- SrSO3 (strontium sulfite) (No. 11): ML-r2SCAN meta-GGA CBM effective mass 1.5 m_0
- Si–As–S glass (19 at.% Si, 20 at.% As and 61 at.% S): ML-r2SCAN+D3 (remark: a learned potential made the glass) formation energy per atom (ΔEf) -0.4 eV per atom
- Au3Sn2Ca2Na2 (No. 59): ML-r2SCAN meta-GGA plasma frequency ωp 3.1 eV
- Cmcm BaPd(010) on F-43m CuI(110): ML-r2SCAN+rVV10 with HSE06 band edges (remark: this method failed a lab check) electron Schottky barrier 1.0 eV
- Co2Si on Si(001), with segregated Pt: ML-r2SCAN meta-GGA interface energy per unit area 0.5 J/m²
- Tb2ScCdIO9 (R3m), O vacancy: ML-DD-RSH-CAM (remark: further charges may be stable; 4f levels left out) (0/1+) donor level above the valence band 2.8 eV
- Pd in Rh at 700 K: ML-r2SCAN meta-GGA free energy of grain boundary segregation -0.2 eV
- Ag2Sr15La2 (No. 166): ML-DFT (PBEsol) room-temperature resistivity 83 uOhm cm
- Rh6Pt20Ru4Sn3Y6 (No. 8): ML-r2SCAN meta-GGA ΔEf -0.6 eV per atom
- AuPt on amorphous HfO2: ML-r2SCAN meta-GGA (remark: a learned potential made the glass) rigid work of separation 1.0 J/m²
- ordered NaAgTe0.75Se0.25 (No. 156): ML-r2SCAN meta-GGA average lattice thermal conductivity κL at 300 K without isotope scattering (Boltzmann transport equation, r2SCAN) 0.4 W/mK
- Si0.928N0.072:H glass (3 at.% H, mass density 2.337 g cm⁻³): ML-r2SCAN+rVV10 (remark: a learned potential made the glass) elastic modulus 118 GPa